Machine-learning estimates, not calculations

{"compound": "bixbyite In2O3", "system": "vacant In site paired with a Na interstitial", "method": "estimated HSE06", "binding energy for E_F pinned at mid-gap [eV]": 0.83}